Estimates for ideal, clean interfaces

Crystal; Theory; Remark; Separation work [J/m²]
film of cubic Sr3SnO(110) on tetragonal LiOH(001); surrogate r²SCAN+rVV10; this method failed a lab check: work of separation; 0.62